These calculated values have been blurred a little, so none is exact.

Note that the approximate DFT-HSE06 segregation energy (from the interior of Si) for substitutional Se on Ge or Si sites at the Si/Si₀.₇₅Ge₀.₂₅(001) heterointerface (impurity sheet density 1.66×10¹⁴ cm⁻²) (remark: the alloy is an ordered stand-in) is -0.1 eV.
If you need the segregation energy (from the interior of AlN) for Cd substituting for Al or Ga at the AlN/GaN(0001) interface (impurity sheet density 2.85×10¹⁴ cm⁻²), approximate DFT-HSE06 gives about -0.2 eV.
Method: approximate DFT-r2SCAN; property: segregation energy (from the interior of In0.5Al0.5As); structure: S replacing As at the interface between In₀.₅Al₀.₅As and the In₀.₅Ga₀.₅As(001) substrate (impurity sheet density 1.44×10¹⁴ cm⁻²); value: about 0.0 eV.
Evaluating the segregation energy (from the interior of Si) for B in place of Ge or Si at the interface of Ge on Si(110) (1.59×10¹⁴ per cm²) with approximate DFT-HSE06 gives -0.4 eV.
Note on an interfacial C_Ge or C_Si defect in the Si₀.₇₅Ge₀.₂₅/Si(001) heterostructure (impurity sheet density 1.69×10¹⁴ cm⁻²) (remark: the alloy is an ordered stand-in): segregation energy (from the interior of Si0.75Ge0.25) with approximate DFT-HSE06 is -0.1 eV.
For the AlN/GaN(0001) heterojunction with an interfacial H interstitial (impurity sheet density 2.85×10¹⁴ cm⁻²), approximate DFT-HSE06 gives the segregation energy (from the interior of AlN) as 0.01 eV.
Note that the approximate DFT-r2SCAN segregation energy (from the interior of Si0.5Ge0.5) for Mg_Ge or Mg_Si at the Si₀.₅Ge₀.₅/Ge(001) heterointerface (impurity sheet density 1.55×10¹⁴ cm⁻²) (remark: the alloy is an ordered stand-in) is about -0.34 eV.
Question: For an interfacial In_Ge or In_Si defect in the Si₀.₅Ge₀.₅/Si(111) heterostructure (impurity sheet density 1.95×10¹⁴ cm⁻²) (remark: the alloy is an ordered stand-in), what is the segregation energy (from the interior of Si) in approximate DFT-HSE06? Answer: about -0.24 eV.
The segregation energy (from the interior of Ge) obtained with approximate DFT-r2SCAN for the GaAs/Ge(110) heterojunction with C replacing an interfacial Ge atom (impurity sheet density 0.73×10¹⁴ cm⁻²) is -0.20 eV.
For the In₀.₅Al₀.₅As/InP(001) heterojunction with an interfacial Cu interstitial (impurity sheet density 1.43×10¹⁴ cm⁻²), the segregation energy (from the interior of In0.5Al0.5As) at the approximate DFT-HSE06 level of theory is about 0.1 eV.
As for an interfacial Cd impurity occupying the Al, Ga or In site in the In₀.₅Al₀.₅P-on-In₀.₅Ga₀.₅P(001) heterostructure (impurity sheet density 0.78×10¹⁴ cm⁻²), the segregation energy (from the interior of In0.5Ga0.5P) with approximate DFT-r2SCAN comes out at 0.10 eV.
